formula; symmetry; case; functional; remark; result
amorphous Nb55W45 alloy (density 2.253 g/cm³); -; -; ML-r2SCAN meta-GGA; a learned potential made the glass; ε(0) 17.4
BiO31Sr3Ti12V; Pmmn, No. 59; Sr_i diffusion, ion charge: 2, path: the easiest; ML-HSE06 on a learned potential's paths; -; migration barrier Em 2.67 eV
BiIn2Se4; P4/nnc, No. 126; -; ML-DD-r2SCANH with spin-orbit coupling; -; predicted electronic band gap 2.38 eV
Al7Ga2NiPdTh(10-10) surface; P-62m, No. 189; -; ML-r2SCAN meta-GGA; -; surface energy γ 1.19 J/m^2
HfMo3Nb3S12Ti2; I41md, No. 109; -; ML-r2SCAN meta-GGA; -; predicted electronic band gap 0.00 eV
BaMgYNbO6; F-43m; -; ML-HSE06 with spin-orbit coupling where it matters, over all directions; -; electron effective mass 1.19 m_e
O6SnZr2(21-30) surface; P-31m, No. 162; -; ML-RPBE; -; RPBE ΔE_ads(*N) 2.24 eV
monolayer SnS/Zr(0001); -; -; ML-r2SCAN+rVV10 with HSE06 band edges; this method failed a lab check; electron Schottky barrier 1.06 eV
F8MgY2; C2/m, No. 12; -; ML-HSE06 hybrid DFT; -; predicted electronic band gap 9.52 eV
Mg4Te2SeS; I-42m; N on Te's site; an ML model of the study of a defect (r2SCAN+rVV10, against HSE06's band edges, with one trapped carrier's self-interaction removed); further charges may be stable; formation energy of the defect with the Fermi level at mid-gap, under growth conditions that favour it 1.56 eV
P63/mmc MnSb(10-10) on C2/m Ga2O3(100); -; -; ML-r2SCAN+rVV10; this method failed a lab check; work of separation (WoS) 0.27 J/m^2
AsPdRhSn; Pmma, No. 51; -; ML-r2SCAN+rVV10; -; shear modulus μ 44.5 GPa
YScO3/NaTa0.5Sb0.5O3 grown on YScO3(001); -; -; an ML model of a dielectric-dependent hybrid+SOC; this method failed a lab check; CBM of NaTa0.5Sb0.5O3 relative to YScO3 -2.15 eV
LuO3Y; C2/m, No. 12; -; ML-HSE06 with spin-orbit coupling where it matters, over all directions; -; electron effective mass 0.58 m_e
O8PdV2Zn2; R3, No. 146; -; ML-HSE06 hybrid DFT; -; high-frequency dielectric constant 4.42
Y2In on ZnO(0001); -; -; ML-r2SCAN with HSE06 band edges; this method failed a lab check; electron Schottky barrier -0.14 eV
SrGeO3/PbSnO3 on K0.5Ag0.5TaO3(001); -; -; an ML model of a dielectric-dependent hybrid+SOC; this method failed a lab check; CBM of PbSnO3 relative to SrGeO3 1.48 eV
Sc2O3(100)/InSe(0001) [P-6m2]; -; -; ML-r2SCAN+rVV10 with HSE06 band edges; -; VBM of Sc2O3 relative to InSe -1.62 eV
IrRhSr; Imma, No. 74; -; ML-r2SCAN meta-GGA; -; free-carrier plasma frequency 4.37 eV
TiSe(10-10) on top of Sr2Sn(100); -; -; ML-r2SCAN+rVV10 with HSE06 band edges; this method failed a lab check; electron Schottky barrier 0.59 eV
In3Pt2; P-3m1, No. 164; paired In-on-Pt and Pt-on-In antisites, charge: 0; ML-r2SCAN meta-GGA; -; formation energy of a close antisite pair 2.23 eV
CaAgSF; P4/nmm; -; ML-r2SCAN meta-GGA; -; high-frequency dielectric constant 4.98
Hf2N2Te; P-4m2, No. 115; -; ML-r2SCAN meta-GGA; -; bulk modulus B 116 GPa
Co3Ir4; I4/mmm, No. 139; -; ML-r2SCAN meta-GGA; -; free-carrier plasma frequency 5.60 eV
a-As43Ga35Sb14Si8; -; -; an ML model of a learned potential; -; density (d) 4.89 g cm⁻³
Be4KSb3; R-3m, No. 166; -; ML-r2SCAN meta-GGA; -; bulk modulus B 44.7 GPa
Ag2S4SbY(010) surface; P2/m, No. 10; from the bulk band edges; ML-r2SCAN meta-GGA; -; ionization potential 4.68 eV
Al7AsTe16O44; P1; Al and As on each other's sites, charge: 0; ML-r2SCAN meta-GGA; -; formation energy of a close antisite pair 0.46 eV
Al2Ni2Si3; Cmcm, No. 63; -; ML-r2SCAN meta-GGA; -; E_form -0.26 eV/atom
CdAl2S4 (cadmium thioaluminate); Fddd, No. 70; -; ML-r2SCAN meta-GGA; -; static dielectric constant 8.2
La4Mo4O24SbTa3; Cm, No. 8; -; ML-r2SCAN meta-GGA; without LO-TO splitting; highest optical phonon frequency at Γ 868 1/cm
amorphous Y2O3-doped SiO2 (5.8 mol% Y2O3); -; -; an ML model of a learned potential; -; density (d) 2.46 g cm⁻³